MgZr6V4Ag [No. 99] | ML-r²SCAN (remark: probably metallic, and in good metals electrons carry most of the heat) | glass limit of κ_lat: 0.73 W/(m·K)
Tl2CuVS4 [No. 63] | ML-r²SCAN + SOC | spin-splitting energy ΔE (VB): 0.0 meV